The following values are all machine-learning estimates of the named functional's results, rather than calculations or measurements. Some random noise has been added.

Method: estimated r²SCAN; property: best-site segregation energy (interface minus semiconductor interior); structure: the Mg-on-Ge substitution at the interface between Sn and Ge(111) (remark: an idealized interface); value: about -0.8 eV.
In the case of the Zr interstitial at the interface of Sr₅Ge₃ (relaxed from COD 8101451) on Ge(110) (remark: an idealized interface), the segregation energy (energy change on moving the dopant from inside the semiconductor to its most stable interface site) from estimated r²SCAN is -2.1 eV.
[estimated r²SCAN] The bulk-to-interface transfer energy (dopant energy at the best interface site minus that in the semiconductor) for a single O interstitial at the ZrGe/Si(111) interface (remark: an idealized interface) is -0.5 eV.
What does estimated r²SCAN give for the best-site segregation energy (interface minus semiconductor interior) of an interface between GdSi and SiGe(100) containing the B_i defect (remark: an idealized interface)? -3.2 eV.
The estimated r²SCAN value of the segregation energy (minimum dopant energy over interface sites minus its energy within the semiconductor) for interstitial Ta at the a-Sc₀.₉Al₀.₁O₁.₅/Si(100) interface (remark: an idealized interface; a learned potential made the glass) is 0.3 eV.
Estimated r²SCAN predicts the best-site segregation energy (interface minus semiconductor interior) for an interstitial Ni atom at the interface between FeGe and Ge(110) (remark: an idealized interface) to be -1.65 eV.
Here the segregation energy for the O interstitial at the junction of Ca and Si(111) (remark: an idealized interface) is given by estimated r²SCAN as -1.36 eV.
The estimated r²SCAN number for the interface segregation energy (lowest-energy interface site minus semiconductor bulk site) of As substituting for Si at the interface that Si(100) forms with Bi (arsenic type) (remark: an idealized interface) is -0.7 eV.
The predicted interfacial dopant segregation energy for Nb at an interstitial site where Cr₃Si meets Si(110) (remark: an idealized interface), using estimated r²SCAN, is -2.29 eV.
